ML-r2SCAN and HSE06 predicts that Ca₃PoO₆ (space group P2/c) has a static dielectric constant ε_0 of 14.1.
ML-r2SCAN+rVV10 with HSE06 band edges predicts that YOF(0001) on top of Si(110) has an E_v(YOF) - E_v(Si) of -3.56 eV.
ML-r2SCAN gives Hf₂Fe₃Sn (space group P6₃/mmc) an intraband plasma frequency of 2.53 eV.
ML-r2SCAN predicts that Ga₃Al deposited on Al₂O₃, with 4.5 O/nm² at the interface (remark: a learned potential made the glass) has an unrelaxed interfacial separation energy per unit area of 2.66 J/m^2.
ML-r2SCAN predicts that AlTeF (space group P6₃/mmc) (remark: without LO-TO splitting) has a highest Γ-point phonon frequency of 588 1/cm.
ML-HSE06 predicts that the (110) surface plane of Pr₂Ti₃O₉ (space group C2) (from the bulk band edges) (remark: 4f levels left out) has an IP of 7.05 eV.
ML-r2SCAN+rVV10 gives the (110) surface plane of Cs₂MnTe₂ (space group Ibam) a surface energy of 0.22 J/m^2.
ML-r2SCAN predicts that the (101̄4) surface plane of CaGeF₆ (space group R3̄) has an IP of 9.48 eV.
ML-r2SCAN with HSE06 band edges predicts that HfSn on ZnO(0001) (remark: this method failed a lab check) has a Schottky barrier to the conduction band of -0.78 eV.
ML-r2SCAN with HSE06 band edges predicts that 3C-SiC(110) contacted by Y₃Si₅ (remark: this method failed a lab check) has a Schottky barrier to the conduction band of 0.50 eV.
ML-r2SCAN+rVV10 predicts that a Ta₃B₂(100)/Rb₂Te(110) junction (remark: this method failed a lab check) has a work per unit area to separate the interface into two free surfaces of 1.19 J/m^2.
ML-HSE06 predicts that amorphous Ga₀.₈₉Al₀.₁₁OxNy (N/(N+O) = 0.19) (remark: a learned potential made the glass) has an estimated band gap including tail states of 3.44 eV.
ML-r2SCAN+rVV10 with HSE06 band edges predicts that the NbN(100)/ML GaTe contact (remark: this method failed a lab check) has a Schottky barrier to the conduction band of 0.28 eV.
ML-r2SCAN+rVV10 predicts that a ScNiSb(100)/TiTc(110) junction (remark: this method failed a lab check) has a work per unit area to separate the interface into two free surfaces of 3.28 J/m^2.
ML-r2SCAN+rVV10 predicts that C2H2BrAs3Zn (space group P21/c) has a K_0 of 17.3 GPa.
an ML model of the study of adsorption in HSE06+D4 (starting from r2SCAN's structures) predicts that the (100) surface plane of TiN₂O₇ (space group C2/c) has a ΔE_Cl* (HSE06+D4) of 1.49 eV.
ML-r2SCAN+rVV10 predicts that Si₆Te₆P₈Pd₃Ru₉ (space group I4/mmm) has a shear modulus of elasticity of 66 GPa.
ML-r2SCAN gives the (110) surface plane of Mg₃Fe₄Ge₄ (space group Immm) a surface energy of 1.17 J/m^2.
ML-HSE06 predicts that Ba₃Ni₂O₅ (space group C2) has an estimated energy gap of 2.96 eV.
ML-r2SCAN predicts that crystalline Mg deposited on Al₂O₃ (remark: a learned potential made the glass; this method failed a lab check) has a WF_eff of 3.36 eV.
ML-r2SCAN+rVV10 predicts that Nb(110) on monazite-structured LaPO₄(001) (remark: this method failed a lab check) has a reversible work per unit area to separate the interface into two free surfaces of 1.20 J/m^2.
ML-r2SCAN predicts that CsMgInF₆ (space group Imma) has an effective hole mass of 6.9 mₑ.
ML-r2SCAN predicts that the (102) surface of NaCN2H (space group Pbcm) (from the bulk band edges) has an IP of 5.49 eV.
ML-r2SCANh gives BaPtTi₂O₆ (space group I4̄2d) an optical permittivity ε_opt of 5.22.
ML-r2SCAN+rVV10 predicts that Ca₆Pu₃U₆Si₆Te₂₆ (space group R3m) has an estimated energy gap of 0.00 eV.
ML-r2SCAN gives La8NiAg5As4Ru4 (space group Imm2) a formation energy of -0.70 eV/atom.
ML-r2SCAN gives the (101̄4) surface plane of NiTi(BO₃)₂ (space group R3̄) an IP of 7.08 eV.
ML-r2SCAN gives LiCoO₂ (space group I4₁/amd) (remark: without LO-TO splitting) a highest Γ-point phonon frequency of 611 1/cm.
ML-r2SCAN+rVV10 with HSE06 band edges gives F on Se's site in AgIn2AsSe2 (space group I-4m2) (in the growth that favours it most) (remark: further charges may be stable) an energy of defect formation with the Fermi level at the gap centre of 1.11 eV.
ML-DD-RSH-CAM predicts that Ge on As's site in MgGeAs2 (space group I-42d) (remark: further charges may be stable) has a trap level E_t − E_v (0/-) of 0.77 eV.
ML-r2SCAN gives α-Ga₂O₃(0001) contacted by BaGe an interfacial energy γ of -2.28 J/m^2.
ML-r2SCAN with HSE06's shift gives amorphous Hf56La32Ge12 oxynitride with 10% N (remark: a learned potential made the glass; this method failed a lab check) an estimated band gap energy by the Tauc method of 4.34 eV.